Crystal & Functional & Remark & Band offset VBM(first layer) − VBM(second layer) [eV] \\
\hline
interface of GaAsP (12.5% P) with silicon on Si0.78125Ge0.21875(001) & ML-HSE06 with spin–orbit coupling & this method failed a lab check & 0.37 \\
interface of InAlAs (87.5% In) with zinc telluride on InP(110) & ML-HSE06 with spin–orbit coupling & this method failed a lab check & 0.00 \\
InP/In0.125Al0.875As on ZnSe(001) & ML-HSE06 with spin–orbit coupling & this method failed a lab check & 0.10 \\
interface of gallium arsenide with Zn0.1875Mg0.8125S0.875Se0.125 on InP(001) & ML-HSE06 with spin–orbit coupling & this method failed a lab check & 2.06 \\
interface of AlGaN (12.5% Al) with InGaN (25% In) on GaN(10−10) & ML-HSE06 with spin–orbit coupling & this method failed a lab check & -0.32 \\
interface of SiGe (71.875% Ge) with germanium on GaAs(110) & ML-HSE06 with spin–orbit coupling & this method failed a lab check & -0.19 \\
Al0.9375Ga0.0625As/ZnSe0.9375Te0.0625 on GaAs(110) & ML-HSE06 with spin–orbit coupling & this method failed a lab check & 0.40 \\
interface of InGaP (68.75% In) with SiGe (93.75% Ge) on GaAs(001) & ML-HSE06 with spin–orbit coupling & this method failed a lab check & -0.87 \\
interface of GaAsSb (50% Sb) with In0.5Al0.1875Ga0.3125As on InP(001) & ML-HSE06 with spin–orbit coupling & this method failed a lab check & 0.48 \\
interface of silicon with Al0.875Ga0.125As0.8125P0.1875 on GaAs(001) & ML-HSE06 with spin–orbit coupling & this method failed a lab check & 0.42 \\
interface of ZnCdTe (6.25% Zn) with CdMgTe (93.75% Cd) on InAs(001) & ML-HSE06 with spin–orbit coupling & this method failed a lab check & 0.03 \\
interface of Al0.5Ga0.5As0.9375P0.0625 with Zn0.9375Mg0.0625S0.3125Se0.6875 on Al0.0625Ga0.9375As(001) & ML-HSE06 with spin–orbit coupling & this method failed a lab check & 0.85 \\
interface of InAsP (62.5% P) with InAlSb (25% In) on GaAs(110) & ML-HSE06 with spin–orbit coupling & this method failed a lab check & -0.91 \\
interface of InPSb (12.5% Sb) with cadmium sulfide on InAs(110) & ML-HSE06 with spin–orbit coupling & this method failed a lab check & 1.12 \\
interface of InGaAs (56.25% In) with ZnSSe (75% Se) on GaAs(110) & ML-HSE06 with spin–orbit coupling & this method failed a lab check & 1.29 \\
interface of In0.5625Al0.1875Ga0.25As with In0.1875Al0.8125As0.625Sb0.375 on GaSb(001) & ML-HSE06 with spin–orbit coupling & this method failed a lab check & -0.01 \\
interface of InGaAs (18.75% In) with Al0.5Ga0.5As0.25Sb0.75 on GaAs(001) & ML-HSE06 with spin–orbit coupling & this method failed a lab check & -0.64 \\
interface of SiGe (84.375% Ge) with SiGe (78.125% Ge) on Si0.875Ge0.125(001) & ML-HSE06 with spin–orbit coupling & this method failed a lab check & 0.07 \\
Cd0.75Mg0.25S0.3125Se0.625Te0.0625/GaSb on GaSb(001) & ML-HSE06 with spin–orbit coupling & this method failed a lab check & -1.58 \\
interface of InGaP (31.25% In) with aluminum arsenide on Al0.0625Ga0.9375As(001) & ML-HSE06 with spin–orbit coupling & this method failed a lab check & 0.16 \\
interface of GaAsP (12.5% P) with In0.1875Al0.375Ga0.4375As on GaAs(001) & ML-HSE06 with spin–orbit coupling & this method failed a lab check & 0.09 \\
interface of GaAsP (81.25% P) with AlGaAs (93.75% Al) on GaAs(001) & ML-HSE06 with spin–orbit coupling & this method failed a lab check & 0.33 \\
interface of ZnCdSe (43.75% Zn) with indium arsenide on InAs(110) & ML-HSE06 with spin–orbit coupling & this method failed a lab check & -0.76 \\
interface of InAlP (31.25% In) with ZnSTe (68.75% Te) on AlAs0.875P0.125(001) & ML-HSE06 with spin–orbit coupling & this method failed a lab check & -0.74 \\